Values estimated by a neural network for materials that may not exist (not first-principles results):

Cs3Ce2Cl9 (P-1)
functional: ML-r²SCAN+rVV10
estimated gap slope with log volume: 0.34 eV